Estimated by a model fitted to DFT

CrB (111) (Cmcm)/PrN (100) (Fm-3m) interface
functional: estimated r²SCAN+rVV10
remark: this method failed a lab check: work of separation
work of separation: 1.8 J/m2

MgAu (100) (Pm-3m)/Ta2Se3 (10-1) (P21/m) interface
functional: estimated r²SCAN+rVV10
work of separation: 1.1 J/m2